Estimates for ideal, clean interfaces

- Pa-3 PtAs2(110) on Fm-3m BaF2(110): ML-estimated r2SCAN+rVV10 interface separation energy 0.47 J m⁻²